# A fitted model's guesses for possibly hypothetical materials

According to ML-r2SCAN, Mg3SbP (P21/m, monoclinic) has a static k value of 16.5.
At the ML-r2SCAN level, Tl2PtTe3O12 (R-3m) shows a static k value of 18.1.
At the ML-r²SCAN and HSE06 level, cadmium ruthenium fluoride (CdRuF6) (R-3, rhombohedral) shows a static k value of 5.64.
According to ML-r2SCAN, Rb3GeF7 (P4/mbm, tetragonal) has a static k value of 7.2.
According to ML-r²SCAN+rVV10 and HSE06, strontium bismuth iron sulfide (Sr2BiFeS5) (Pnma, orthorhombic) has a static k value of 14.9.
At the ML-r2SCAN level, Ca2AlN2I (P21/m, monoclinic) shows a static k value of 12.3.
According to ML-r²SCAN+U and HSE06, Al4Ga2Co3Sn3O18 (R-3) has a static k value of 10.5.
At the ML-r2SCAN level, scandium gallium sulfide (ScGa3S6) (P31, trigonal) shows a static k value of 10.1.
At the ML-r2SCAN level, RbZn2VMoO8 (P-1, triclinic) shows a static k value of 6.8.
According to ML-r2SCAN, SrScAsF2 (P63mc, hexagonal) has a static k value of 17.1.
At the ML-r²SCAN+U and HSE06 level, Mn(AsF6)2 (manganese(II) hexafluoroarsenate) (P21, monoclinic) shows a static k value of 4.49.
At the ML-r²SCAN and r²SCAN+rVV10 level, C12H17NS2 (P21, monoclinic) shows a static k value of 3.73.
At the ML-r2SCAN level, CsBaTiTaO6 (R3m, rhombohedral) shows a static k value of 44.8.
According to ML-r2SCAN, indium tungsten nitride (In2WN4) (R-3, rhombohedral) has a static k value of 11.5.
According to ML-r²SCAN+rVV10 and HSE06, C4H6PtO5 (P3c1, trigonal) has a static k value of 3.83.
According to ML-r2SCAN, Rb2Bi2(ZrO3)3F2 (P1, triclinic) has a static k value of 20.9.
According to ML-r²SCAN+U and HSE06, PbCu2Ge2O7 (Cmcm, orthorhombic) has a static k value of 12.9.
According to ML-r2SCAN, TbBi2O4Cl (P4/mmm, tetragonal) has a static k value of 24.6.
According to ML-r2SCAN, Zn3Zr2O7 (Cmc21) has a static k value of 28.7.
At the ML-r²SCANh level, TlBO3 (R-3c, rhombohedral) shows a static k value of 12.6.
According to ML-r²SCAN+U and HSE06, rubidium barium iron oxide (RbBaFe3O6) (C2221, orthorhombic) has a static k value of 11.6.
According to ML-HSE06, Ca2GeSe4 (Pnma, orthorhombic) has a static k value of 8.5.
According to ML-r2SCAN, cesium potassium yttrium fluoride (Cs2KYF6) (P21/c, monoclinic) has a static k value of 8.4.
At the ML-r2SCAN level, NaPO2NH (R-3, rhombohedral) shows a static k value of 5.43.
At the ML-r²SCAN+rVV10 and HSE06 level, strontium magnesium manganese antimonide (SrMgMn4Sb4) (P-1, triclinic) shows a static k value of 19.0.
At the ML-r²SCAN+U level, MnO2 (manganese dioxide) (R-3m, rhombohedral) shows a static k value of 12.8.
According to ML-PBE0, strontium yttrium holmium oxide (SrYHoO4) (Cm, monoclinic) has a static k value of 17.9.
At the ML-PBEsol level, strontium hafnium zirconium oxide (Sr2HfZrO6) (Fm-3m, cubic) shows a static k value of 58.2.
At the ML-r²SCAN+U and HSE06 level, Sm2GaBiTeO10 (P312, trigonal) shows a static k value of 14.6.
According to ML-r2SCAN, Ca5MgO6 (C2/m) has a static k value of 17.3.
At the ML-r²SCAN+U and HSE06 level, chromium titanium oxide (Cr2Ti2O7) (C2/m, monoclinic) shows a static k value of 12.7.
According to ML-r²SCAN+U, with HSE06's ε∞, MgCrVMo3S14 (P1, triclinic) has a static k value of 10.4.